Machine-learning estimates, not calculations

1. m-HfO2, Ca on Hf's site next to P on O's site: ML-predicted HSE06 energy lowering upon pairing, Ca_Hf(-2) + P_O(+1) → Ca_Hf–P_O(-1) 1.03 eV